Calculated results with some random noise added

zincblende gallium antimonide, interstitial Sn diffusion, 2+ charge state
functional: approximate r²SCAN
migration energy (Em) for three-dimensional transport: 1.09 eV

anatase titanium dioxide, interstitial Co diffusion, 3+ charge state, unpaired electrons: 2
functional: approximate r²SCAN
migration energy (Em) for three-dimensional transport: 1.22 eV

ordered zincblende Si0.5Ge0.5, interstitial Co diffusion, neutral charge state, unpaired electrons: 1
functional: approximate HSE
remark: The lowest form's or the saddle's largest moves, in the smaller cell and then in HSE06, add up to over 0.8 Å, so HSE06's value is less sure; In HSE06 the form with 3 unpaired electrons is 0.11 eV lower, and its own barrier is 0.89 eV
migration energy (Em) for three-dimensional transport: 0.02 eV

wurtzite beryllium oxide, vacancy-assisted diffusion of substitutional C on O sites, neutral charge state
functional: approximate r²SCAN
migration energy for two-dimensional diffusion in the (0 0 1) plane: 2.3 eV